Y$_{2}$SrSe$_{4}$ in Cmmm, (010) facet | ML-r²SCAN+rVV10 | surface formation energy: 0.58 J/m2
Pd6Ga2S9 in F222, (001) surface | ML-r2SCAN | surface formation energy: 0.63 J/m2
Sc$_{5}$Mn$_{2}$Al in I4/mmm, (001) facet | ML-r2SCAN | surface formation energy: 1.26 J/m2
Sr$_{2}$OBrCl in C2/m, (100) facet | ML-r²SCAN+rVV10 | surface formation energy: 0.32 J/m2